Estimates, from a fitted model

Regarding MoCa4As4, its ML-estimated Debye temperature θ_D is 291 kelvin.
Meanwhile, the ML-estimated Debye temperature of K2Mg2C6Cd6N6O3 is 195 kelvins.
For Al0.76Ga0.24As: ML-estimated characteristic Debye temperature ≈ 331 K
Under ambient conditions, Ni4Cu3Ge4 has an ML-estimated Debye temperature θ_D of 334 kelvin.
As for Na0.51Ca0.49Cu3Ru4O12, its ML-estimated Debye temperature θ_D is 540 K.
At 300 K, MgSiTi2 has an ML-estimated Debye characteristic temperature of 534 K.
The ML-estimated characteristic Debye temperature of Eu2Ca7Sb5As is 230 K at ambient temperature.
Importantly, the ML-estimated θ_D of Co2O7Ru2 is 590 K.